Estimated by a model fitted to DFT

At the ML-predicted HSE level, Mg on In's site next to interstitial Fe in CuAu-I ordered InGaAs2 (P-4m2) (an ordered alloy) shows a pair binding energy (neutral pair from neutral constituents, energy cost of separating the pair) of 1.06 eV.

At the ML-HSE level, a lithium–niobium defect pair (Li_i–Nb_Mo) in 2H-MoS2 (P63/mmc) shows a pair binding energy (Nb_Mo^{-} + Li_i^{+} -> (Nb_Mo-Li_i)^{0}, energy cost of separating the pair) of 0.37 eV.

According to estimated HSE, a germanium–silver defect pair (Ge_Si–Ag_Si) in Si has a pair binding energy (Ag_Si^{-} + Ge_Si^{0} -> (Ag_Si-Ge_Si)^{-}, energy cost of separating the pair) of 0.11 eV.

According to estimated r²SCAN, silicon-vacancy-assisted migration of silicon-site iron in 3C-SiC (neutral) has a migration barrier of 5.08 eV.

At the surrogate HSE level, a lithium–iron defect pair (Li_Al–Fe_Al) in aluminum nitride AlN (remark: shallow levels aren't counted) shows a transition level ε(+/0) measured from the VBM of 0.5 eV.

According to ML-HSE, a tungsten–phosphorus defect pair (W_Hf–P_Hf) in ferroelectric orthorhombic HfO2 has a pair binding energy (neutral pair from neutral constituents, energy cost of separating the pair) of 0.43 eV.

According to surrogate HSE, a zirconium–calcium defect pair (Zr_Si–Ca_Si) in β-Si3N4 (P63/m) has a pair binding energy (Ca_Si^{2-} + Zr_Si^{0} -> (Ca_Si-Zr_Si)^{2-}, energy cost of separating the pair) of 0.15 eV.

At the ML-estimated HSE level, an oxygen–fluorine defect pair (O_i–F_i) in hexagonal BN (remark: shallow levels aren't counted) shows a transition level ε(0/-) measured from the VBM of 1.87 eV.

At the ML-predicted HSE level, a germanium–fluorine defect pair (Ge_Zn–F_S) in zinc-blende ZnS (F-43m) shows a pair binding energy (Fermi level at the valence band maximum, energy cost of separating the pair) of -0.83 eV.

At the surrogate HSE level, B on Ga's site next to interstitial vanadium (V, which isn't a vacancy) in wurtzite GaN (P63mc) (remark: shallow levels aren't counted) shows a transition level ε(3+/2+) measured from the VBM of 1.51 eV.

According to ML-estimated HSE, Be on Al's site next to Ga on As's site in zinc-blende AlAs (F-43m) (remark: shallow levels aren't counted) has a transition level ε(+/0) measured from the VBM of 0.01 eV.

At the surrogate HSE level, a magnesium–magnesium defect pair (Mg_Sn–Mg_Sn) in rutile SnO2 (P42/mnm) (remark: shallow levels aren't counted) shows a transition level ε(2-/3-) measured down from the CBM of 0.66 eV.

At the ML-estimated HSE level, a zinc–indium defect pair (Zn_Al–In_Al) in α-Al2O3 (R-3c) shows a pair binding energy (In_Al^{0} + Zn_Al^{+} -> (In_Al-Zn_Al)^{+}, energy cost of separating the pair) of 0.11 eV.

At the ML-predicted HSE level, interstitial germanium (Ge_i) diffusion in bixbyite In2O3 (+4 charge state) shows a migration barrier of 1.49 eV.

According to surrogate HSE, a fluorine–aluminum defect pair (F_i–Al_Ga) in gallium arsenide GaAs has a pair binding energy (Fermi level at the conduction band minimum, energy cost of separating the pair) of 0.23 eV.

At the ML-estimated HSE level, Zn on Ge's site next to Zn on Ge's site in diamond-cubic Ge (Fd-3m) shows a pair binding energy (Zn_Ge^{2-} + Zn_Ge^{2-} + h⁺ -> (Zn_Ge-Zn_Ge)^{3-}, energy cost of separating the pair) of -0.75 eV.

At the ML-predicted HSE level, a niobium–nitrogen defect pair (Nb_Zn–N_O) in zinc oxide ZnO shows a pair binding energy (N_O^{-} + Nb_Zn^{3+} -> (N_O-Nb_Zn)^{2+}, energy cost of separating the pair) of 2.29 eV.

According to ML-predicted HSE, a lithium–carbon defect pair (Li_W–C_S) in 2H-WS2 (P63/mmc) has a pair binding energy (Fermi level at the conduction band minimum, energy cost of separating the pair) of -0.79 eV.

At the surrogate HSE level, a hydrogen–selenium defect pair (H_i–Se_P) in gallium phosphide GaP shows a pair binding energy (neutral pair from neutral constituents, energy cost of separating the pair) of 2.08 eV.

At the ML-HSE level, a tantalum–sodium defect pair (Ta_Hf–Na_Zr) in ordered Hf0.5Zr0.5O2 (Pc) (ordered arrangement of the alloy atoms) shows a pair binding energy (neutral pair from neutral constituents, energy cost of separating the pair) of 4.15 eV.

At the surrogate HSE level, a nitrogen–beryllium defect pair (N_O–Be_Sc) in cubic Sc2O3 (Ia-3) (remark: shallow levels aren't counted) shows a transition level ε(2+/+) measured from the VBM of 2.31 eV.

According to estimated r²SCAN, Re migration by the vacancy mechanism in Pt (Fm-3m) (fcc, on Pt's site, paired with a vacancy of Pt) has a migration barrier of 1.67 eV.

According to estimated HSE, a silicon–lithium defect pair (Si_P–Li_In) in indium phosphide InP has a pair binding energy (Li_In^{-} + Si_P^{-} -> (Li_In-Si_P)^{2-}, energy cost of separating the pair) of 0.1 eV.

According to ML-predicted HSE, B on Zr's site next to P on O's site in monoclinic ZrO2 (P21/c) (remark: shallow levels aren't counted) has a transition level ε(7+/6+) measured from the VBM of 0.09 eV.

According to ML-HSE, a titanium–carbon defect pair (Ti_i–C_Ti) in rutile TiO2 (P42/mnm) (remark: shallow levels aren't counted) has a transition level ε(4+/2+) measured down from the CBM of 0.93 eV.

According to estimated HSE, Ni on Ge's site next to S on Ge's site in zinc-blende SiGe (F-43m) (an ordered alloy) has a pair binding energy (Fermi level at the conduction band minimum, energy cost of separating the pair) of 0.63 eV.

At the ML-HSE level, C on Y's site next to a vacancy of O in cubic Y2O3 (Ia-3) shows a pair binding energy (C_Y^{4-} + V_O^{0} -> (C_Y-V_O)^{4-}, energy cost of separating the pair) of 2.07 eV.

At the surrogate r²SCAN level, interstitial ruthenium (Ru_i) diffusion in cadmium telluride CdTe (+2 charge state) shows a migration barrier of 0.93 eV.

According to ML-HSE, interstitial lutetium (Lu_i) diffusion in zircon-type HfSiO4 (+1 charge state) has a migration barrier of 0.39 eV.

According to ML-estimated HSE, a potassium–bromine defect pair (K_i–Br_O) in α-quartz SiO2 has a pair binding energy (Br_O^{+} + K_i^{+} -> (Br_O-K_i)^{2+}, energy cost of separating the pair) of -0.89 eV.

According to ML-estimated HSE, a lanthanum–aluminum defect pair (La_Ga–Al_In) in indium gallium zinc oxide InGaZnO4 (P2/m) (ordered arrangement of the alloy atoms) (remark: shallow levels aren't counted) has a transition level ε(2+/+) measured down from the CBM of 2.95 eV.

According to surrogate r²SCAN, Li migration by the vacancy mechanism in Ga2O3 (C2/m) (β-phase, on Ga's site, paired with a vacancy of Ga, charge -5) has a migration barrier of 1.62 eV.